Estimated by a model fitted to DFT

silicon, one Be atom in an interstitial position and In occupying one Si site on neighbouring sites by ML-predicted HSE06 => binding energy (attraction positive) for In_Si(-1) + Be_i(0) → In_Si–Be_i(-1) 0.27 eV
monoclinic ZrO2, interstitial N atom directly beside P substituting for O by ML-estimated HSE06 => equilibrium binding energy at the host's own trapped hole's level -2.78 eV
Ge-I, N interstitial directly beside B occupying one Ge site by ML-predicted HSE06 => binding energy with pair and constituents neutral 1.34 eV
o-HfO2 in Pca21, Ba_Hf-O_i pair by surrogate HSE06 => fixed-charge binding energy (q = +1) 1.52 eV
cubic diamond (carbon), substitutional Mg paired with interstitial vanadium by ML-predicted DFT-HSE06 => binding energy (positive if they attract) (between neutral defects) 6.53 eV
alpha-Al2O3 in R-3c, interstitial nitrogen beside an iron atom at an interstitial site by estimated HSE06 => pair binding energy (Fe_i(+2) + N_i(0) → Fe_i–N_i(+2)) 1.22 eV
β-Ga2O3, Hf_Ga-N_i complex by ML-predicted HSE06 => neutral binding energy 2.31 eV
zinc-blende ZnS in F-43m, nearest-neighbor pair of a Be_Zn substitution and Be substituting for Zn by ML-HSE06 => charge-neutral pair binding energy -0.02 eV
bulk hexagonal BN, V_B vacancy beside yttrium replacing a boron atom by surrogate HSE06 => binding energy in the neutral charge state 3.86 eV
ZnTe in F4̄3m, interstitial H atom next to an interstitial vanadium atom by ML-predicted HSE06 hybrid DFT => binding energy (positive if they attract) (H_i(-1) + vanadium_i(+1) → H_i–vanadium_i(0)) 1.04 eV
α-quartz SiO2, Ag at a site normally held by Si adjacent to interstitial N by ML-HSE06 => binding energy, neutral complex from neutral partners 4.25 eV
CaF2 in Fm-3m, complex of one Be atom in place of a host Ca atom and a single N atom replacing F at nearest-neighbour separation by ML-predicted HSE06 => binding energy for Be_Ca(+1) + N_F(+3) → Be_Ca–N_F(+4) 1.42 eV
rock-salt MgO, one Zn atom in place of a host Mg atom and the Be interstitial side by side by estimated HSE06 => binding energy in the neutral charge state 0.81 eV
2H-AlN, As at a site normally held by N and Mg on the Al sublattice side by side by ML-estimated HSE06 => stabilization energy of the pair in As_N(+3) + Mg_Al(0) + h⁺ → As_N–Mg_Al(+4) 2.75 eV
orthorhombic Si2N2O, O_i defect next to interstitial Na by estimated HSE06 => binding energy (positive if they attract) (Fermi level at mid-gap) 2.37 eV
zinc-blende GaAs in F-43m, beryllium at a gallium site beside aluminum in place of one gallium atom by surrogate HSE06 => binding energy (positive if they attract) (Al_Ga(0) + Be_Ga(-1) → Al_Ga–Be_Ga(-1)) -0.02 eV